Properties predicted by machine learning for real and hypothetical materials (not simulated directly)

Y2Mo2O7 [Fd-3m, cubic]
functional: ML-DFT-r2SCAN
phonon-limited resistivity at 300 K: 77 μΩ cm

Sc4Fe3Cu2Sn3 [P4mm, tetragonal]
functional: ML-PBEsol with spin–orbit coupling
phonon-limited resistivity at 300 K: 60 μΩ cm

Sc4Pt7Mg6 [Im-3m, cubic]
functional: ML-DFT-r2SCAN
phonon-limited resistivity at 300 K: 31.3 μΩ cm

HfTcSc [P-62m, hexagonal]
functional: ML-PBEsol with spin–orbit coupling
phonon-limited resistivity at 300 K: 71 μΩ cm

FeSi4Pd [Cmmm, orthorhombic]
functional: ML-DFT-PBEsol
phonon-limited resistivity at 300 K: 24.9 μΩ cm

AlGa7Fe24Ge4 [P-62m, hexagonal]
functional: ML-DFT-r2SCAN
phonon-limited resistivity at 300 K: 38.3 μΩ cm

Zr6Os4PbO16 [Im-3m, cubic]
functional: ML-DFT-r2SCAN
phonon-limited resistivity at 300 K: 68 μΩ cm

Hf6Ga2Sn11Rh9Au10 [Pmmm]
functional: ML-DFT-r2SCAN
phonon-limited resistivity at 300 K: 40.9 μΩ cm

ZrMnSb2 [P4/nmm, tetragonal]
functional: ML-DFT-PBEsol
phonon-limited resistivity at 300 K: 43.9 μΩ cm

UV30C30H [R-3, rhombohedral]
functional: ML-DFT-r2SCAN
phonon-limited resistivity at 300 K: 86 μΩ cm

Sc2CoCu2 [I4/mmm, tetragonal]
functional: ML-DFT-PBEsol
phonon-limited resistivity at 300 K: 13.5 μΩ cm

PdZr2 [Fm-3m]
functional: ML-DFT-r2SCAN
phonon-limited resistivity at 300 K: 35.3 μΩ cm

SrIn4Ga3 [P4/mmm]
functional: ML-DFT-r2SCAN
phonon-limited resistivity at 300 K: 23.9 μΩ cm

rocksalt titanium monoxide
functional: ML-DFT-r2SCAN
phonon-limited resistivity at 300 K: 36.4 μΩ cm

Ta4CuC [P213]
functional: ML-DFT-PBEsol
phonon-limited resistivity at 300 K: 111 μΩ cm

ErZr18Zn16Sn5 [P4/nmm, tetragonal]
functional: ML-DFT-r2SCAN
phonon-limited resistivity at 300 K: 65 μΩ cm